Machine-learning estimates for known or invented materials (not calculations)

Calculations on LaYRu2Zn in Imm2 with ML-DFT (r2SCAN) yield an interband ε2 (1 eV) of 34.4.
With ML-r2SCAN shifted to the HSE06 gap, we obtain for Na2SrZrF8 in I-4m2 an onset of direct absorption at 1 per μm of 8.89 eV.